Machine-learning estimates, not calculations

We ran ML-estimated HSE06 on Hf migration by the vacancy mechanism in SiC (F-43m) (3C, on C's site, paired with a vacancy of C, charge +2) and found that its hopping barrier for long-range diffusion is 6.34 eV.